Surrogate-model predictions

crystal, functional, remark, W_sep [J/m^2]
CuZn(110) on α-silicon nitride-type Si3N4(0001), ML-predicted r2SCAN+rVV10, this method failed its lab check, 1.4
Cmcm ScGe2(021) on a P-3m1 Ge2Sb2Te5(0001) substrate, ML-predicted r2SCAN+rVV10, this method failed a lab check: work of separation, 0.5
Fm-3m PtIn2(110) on a Cmcm TiSi2(010) substrate, ML-predicted r2SCAN+rVV10, -, 2.5
Im-3m Fe(110) on a P4/mmm TaRu(111) substrate, ML-predicted r2SCAN+rVV10, -, 4.4
I-42d CuGaS2(110) on a Pbcn Rh2S3(010) substrate, ML-predicted r2SCAN+rVV10, -, 0.7
Pm-3m TiRe(110) on Fddd TiSi2(111), ML-predicted r2SCAN+rVV10, -, 4.1
F-43m GaN(110) on a Cc Cu2SiSe3(010) substrate, ML-predicted r2SCAN+rVV10, -, 1.2
Fd-3m Pd13Te3(111) on a Fm-3m VH2(111) substrate, ML-predicted r2SCAN+rVV10, -, 2.3
Ca(001) on C49-type TiSi2(111), ML-predicted r2SCAN+rVV10, "this method has passed no lab check, and failed one on pairs that react", 2
Fd-3m HfW2(100) on a Pm-3m TbHg(110) substrate, ML-predicted r2SCAN+rVV10, -, 3.5
Fm-3m CaO(100) on an I-42d MgGeP2(101) substrate, ML-predicted r2SCAN+rVV10, -, 0.7
P4/mmm TiAl(101) on a P63/mmc Ru(10-10) substrate, ML-predicted r2SCAN+rVV10, -, 5.2
Au(111) on NiSi2(111), ML-predicted r2SCAN+rVV10, "this method has passed no lab check, and failed one on pairs that react", 2.3
Pm-3n W(110) on Fm-3m Rb2SnCl6(110), ML-predicted r2SCAN+rVV10, this method failed a lab check: work of separation, 1.4
P6/mmm YCu5(10-10) on a P6322 Ni3N(11-21) substrate, ML-predicted r2SCAN+rVV10, -, 3.7
P63/mmc Os(0001) on Cmc21 Si2N2O(100), ML-predicted r2SCAN+rVV10, this method failed a lab check: work of separation, 2.7
P63/mmc Ti2InN(10-10) on a Cmcm TaB(010) substrate, ML-predicted r2SCAN+rVV10, -, 2.7
Pm-3n V3Sb(100) on a P-62m Yb3Si5(10-11) substrate, ML-predicted r2SCAN+rVV10, -, 2.9
I4/mmm Pt2Si(100) on an I4/mcm TlInSe2(211) substrate, ML-predicted r2SCAN+rVV10, this method failed a lab check: work of separation, 1.1
Pmmn Cu3Ge(001) on a Pnma PdSi(101) substrate, ML-predicted r2SCAN+rVV10, -, 2.5
R-3c LaAlO3(10-14) on a R-3 MgTiO3(01-12) substrate, ML-predicted r2SCAN+rVV10, -, 1.4
P63/mmc Hf(10-10) on a Fd-3m LiGa(100) substrate, ML-predicted r2SCAN+rVV10, -, 2.5
P63/mmc PtSn(10-11) on a Pm-3m YbHg(100) substrate, ML-predicted r2SCAN+rVV10, -, 3.2
F-43m GaAs(110) on a P-4m2 Ga2AsP(112) [zincblende (110)] substrate, ML-predicted r2SCAN+rVV10, -, 1.8